Surrogate-model predictions

- TmMg(110) covered by PtSn<sub>2</sub>(110): estimated r2SCAN+rVV10 work of separation 2.5 J/m^2